Surrogate-model predictions

We ran ML-estimated r2SCAN+rVV10 on cubic TiC(100) with a hexagonal YB2(11-20) overlayer and found that its work of separation is 2.3 J/m².

We ran ML-estimated r2SCAN+rVV10 on orthorhombic antiperovskite Sr3SiO(100) with a cubic CoGa(110) overlayer (remark: this method failed a lab check: work of separation) and found that its work of separation is 1.44 J/m².

We ran ML-estimated r2SCAN+rVV10 on Fm-3m La(100) on R-3m B6O(01-12) (remark: this method failed a lab check: work of separation) and found that its work of separation is 3.67 J/m².

We ran ML-estimated r2SCAN+rVV10 on Cmcm LaRh(001) on P-4m2 AlInP2(112) [zincblende (110)] (remark: this method failed a lab check: work of separation) and found that its work of separation is 2.14 J/m².

When I4/mcm W2B(001) on Cmcm Sr3Sn2O7(100) is calculated with ML-estimated r2SCAN+rVV10 (remark: this method failed a lab check: work of separation), the work of separation is 1.66 J/m².

When trigonal Ac2O3(0001) with a trigonal La2O2Se(0001) overlayer is calculated with ML-estimated r2SCAN+rVV10, the work of separation is 2.02 J/m².

We ran ML-estimated r2SCAN+rVV10 on Pnnm Pd2B(101) on P63/mmc Ti(0001) and found that its work of separation is 4.67 J/m².

We ran ML-estimated r2SCAN+rVV10 on rhombohedral TlBiS2(10-14) with a cubic ScAl3(110) overlayer (remark: this method failed a lab check: work of separation) and found that its work of separation is 1.67 J/m².